Approximate values from a learned model for real and hypothetical materials:

Within ML-r²SCAN+rVV10, R-3m MoB2(10-14) on P63mc AlN(0001)A (remark: this method failed a lab check) is found to have a work of separation of 3.49 J/m^2.
Within ML-r²SCAN+rVV10 with HSE06 band edges, a rhodium(111)/corundum-type gallium oxide (0001) stack is found to have a Schottky barrier to the conduction band of 2.14 eV.
monoclinic CdAg4Ge2O7 in Cc was studied in ML-r²SCAN+rVV10, where its K_0 equals 80 GPa.
Within ML-r²SCAN+rVV10, trigonal Sr4SbPPd2 in P3m1 is found to have a shear modulus G of 16.3 GPa.
Within ML-r²SCAN+rVV10, rhombohedral MgSe2 in R-3m is found to have an enthalpy of formation of -0.85 eV per atom.
Within ML-hybrid DFT (HSE06), orthorhombic bismuth metasilicate in Pnma is found to have an optical dielectric constant of 4.39.
Within ML-DFT (r2SCAN), trigonal Ta2SrBa3O9 in P-3m1 is found to have an optical dielectric constant of 4.06.
K2SiF6 in P63mc was studied in ML-DFT (r2SCAN), where its valence-band hole effective mass equals 15.5 m0.